TaTl15Bi5 in I4/mmm by ML-r2SCAN+rVV10 -> C_abs/V of a small sphere in water (400–700 nm) 10.8 μm²/μm³